# Approximate values from a learned model for known or invented materials (not simulated directly)

Q: What does ML-DFT (r2SCAN) give for Pb2UO2(FeO4)2 (P-1)?
A: The r2SCAN high-frequency relative permittivity is 6.46.

Task: estimate the ML-r2SCAN+rVV10 result for CsKLi2O2 (cesium potassium lithium oxide) (No. 129).
Answer: modulus of rigidity 16.8 GPa

Task: estimate the ML-RPBE result for the (010) surface of BaSiN2 (Cmce).
Answer: DFT-RPBE CO adsorption energy -0.49 eV

Task: estimate the ML model of a learned potential result for amorphous Ga55Y34Sc11 oxynitride with 27% N.
Answer: density (d) 4.65 g/cm^3